Estimated by a model fitted to DFT

surrogate r2SCAN+rVV10 predicts that cubic CuI(110) covered by Ta$_6$S(10$\bar{1}$) (remark: this method failed a lab check: work of separation) has a work of separation W$_{sep}$ of 1.6 J m-2.
surrogate r2SCAN+rVV10 gives Cu(001) bonded to Ta-terminated Ta$_2$AlC(0001) (remark: this method has passed no lab check, and failed one on pairs that react) a work of separation W$_{sep}$ of 4.6 J m-2.
surrogate r2SCAN+rVV10 gives Ni$_3$Se$_2$(10$\bar{1}$1) covered by SrMg(110) a work of separation W$_{sep}$ of 1.7 J m-2.
surrogate r2SCAN+rVV10 predicts that CoSb$_3$(110) covered by BaPd(111) (remark: this method failed a lab check: work of separation) has a work of separation W$_{sep}$ of 1.6 J m-2.
surrogate r2SCAN+rVV10 predicts that V(100) covered by IrGe$_4$(10$\bar{1}$0) has a work of separation W$_{sep}$ of 3.8 J m-2.
surrogate r2SCAN+rVV10 predicts that Fm-3m Pd(100) on Pm-3m LaCd(110) has a work of separation W$_{sep}$ of 4.1 J m-2.
surrogate r2SCAN+rVV10 gives Sr$_2$GeSe$_4$(100) covered by BaPd(111) (remark: this method failed a lab check: work of separation) a work of separation W$_{sep}$ of 1.1 J m-2.
surrogate r2SCAN+rVV10 gives Cmcm NiB(010) on I4/mmm In(110) a work of separation W$_{sep}$ of 1.9 J m-2.
surrogate r2SCAN+rVV10 gives CuPd(110) on ZnAl2O4(001) (spinel structure) (remark: this method failed a lab check: a work of adhesion's change between two substrates) a work of separation W$_{sep}$ of 1.3 J m-2.
surrogate r2SCAN+rVV10 gives YPt$_3$(110) covered by Pd(100) a work of separation W$_{sep}$ of 3.9 J m-2.
surrogate r2SCAN+rVV10 predicts that Gd$_2$O$_3$(110) covered by Dy$_2$O$_3$(110) has a work of separation W$_{sep}$ of 2.6 J m-2.
surrogate r2SCAN+rVV10 predicts that Im-3m W(100) on F-43m BeSe(100) (remark: this method failed a lab check: work of separation) has a work of separation W$_{sep}$ of 2.7 J m-2.
surrogate r2SCAN+rVV10 gives NdZn(110) covered by Nb$_3$Sn(110) a work of separation W$_{sep}$ of 3.1 J m-2.
surrogate r2SCAN+rVV10 predicts that CaCd$_2$Sb$_2$(10$\bar{1}$1) covered by GaF$_3$(0001) has a work of separation W$_{sep}$ of 1.4 J m-2.
surrogate r2SCAN+rVV10 predicts that MoP(10$\bar{1}$1) covered by SrSn(001) has a work of separation W$_{sep}$ of 1.8 J m-2.
surrogate r2SCAN+rVV10 predicts that PrB$_6$(111) covered by YPt$_3$(111) has a work of separation W$_{sep}$ of 3.5 J m-2.
surrogate r2SCAN+rVV10 predicts that SnO$_2$(100) covered by CuGaS$_2$(103) has a work of separation W$_{sep}$ of 0.6 J m-2.
surrogate r2SCAN+rVV10 gives MnSb(10$\bar{1}$0) covered by NbAs$_2$(001) a work of separation W$_{sep}$ of 1.9 J m-2.
surrogate r2SCAN+rVV10 gives NaErS$_2$(10$\bar{1}$4) covered by ZnAl$_2$O$_4$(110) a work of separation W$_{sep}$ of 1 J m-2.
surrogate r2SCAN+rVV10 gives Ge(110) covered by Ti(10$\bar{1}$0) (remark: this method failed a lab check: work of separation) a work of separation W$_{sep}$ of 3.5 J m-2.
surrogate r2SCAN+rVV10 predicts that I4/mmm Ca4As2O(001) on R-3m AgScO2(01-12) has a work of separation W$_{sep}$ of 1.1 J m-2.
surrogate r2SCAN+rVV10 gives P4/mmm NbRu(111) on I4/mmm Y2BiO2(103) a work of separation W$_{sep}$ of 2.4 J m-2.
surrogate r2SCAN+rVV10 gives SnSe$_2$(0001) covered by CuBr(110) a work of separation W$_{sep}$ of 0.2 J m-2.
surrogate r2SCAN+rVV10 gives Cmc21 MoP2(111) on P-3m1 Co2AlSi2(0001) a work of separation W$_{sep}$ of 2.2 J m-2.
surrogate r2SCAN+rVV10 gives Ti$_3$B$_4$(001) covered by Zr$_3$Al$_3$C$_5$(0001) a work of separation W$_{sep}$ of 3.5 J m-2.
surrogate r2SCAN+rVV10 gives Ag$_2$BaS$_2$(0001) covered by Mo(111) (remark: this method failed a lab check: work of separation) a work of separation W$_{sep}$ of 2.6 J m-2.
surrogate r2SCAN+rVV10 gives NiF$_2$(100) covered by HfSiO$_4$(110) a work of separation W$_{sep}$ of 2.2 J m-2.
surrogate r2SCAN+rVV10 predicts that AlSb(110) covered by TaN(11$\bar{2}$0) (P$\bar{6}$2m) (remark: this method failed a lab check: work of separation) has a work of separation W$_{sep}$ of 1.1 J m-2.
surrogate r2SCAN+rVV10 predicts that KErS$_2$(10$\bar{1}$4) covered by In(101) (remark: this method failed a lab check: work of separation) has a work of separation W$_{sep}$ of 0.6 J m-2.
surrogate r2SCAN+rVV10 predicts that Sr$_2$PdO$_3$(001) covered by Ti$_3$AlC(110) (remark: this method failed a lab check: work of separation) has a work of separation W$_{sep}$ of 3.1 J m-2.
surrogate r2SCAN+rVV10 gives RuAl(110) bonded to Ni$_2$B(112) (remark: this method has passed no lab check, and failed one on pairs that react) a work of separation W$_{sep}$ of 4.4 J m-2.
surrogate r2SCAN+rVV10 gives Al(111) covered by Tb(10$\bar{1}$0) a work of separation W$_{sep}$ of 2.5 J m-2.